Rough figures, taken from calculations and perturbed at random

approximate HSE06 run on monoclinic ZrO2, nearest-neighbour configuration of N at a site normally held by O and Ta substituting for Zr finished: binding energy (attraction positive) for N_O(-1) + Ta_Zr(+1) → N_O–Ta_Zr(0) = 0.57 eV